Output of a DFT surrogate for possibly hypothetical materials (not calculations):

Calculations on the (100) facet of Li2ZnSiS4 (Cmc2_1) with ML-r2SCAN+rVV10 yield an ionization energy of 6.37 eV.
With ML-r²SCAN, we obtain for the (110) facet of Sn(PO4)I (C2/c) an ionization energy of 7.13 eV.
Calculations on the (101) facet of Rh2(TeO3)3 (Pnma) with ML-r²SCAN yield an ionization energy of 4.82 eV.
Calculations on the (010) facet of ZnBe2Te3 (zinc beryllium telluride) (Cc) with ML-r²SCAN yield an ionization energy of 5.51 eV.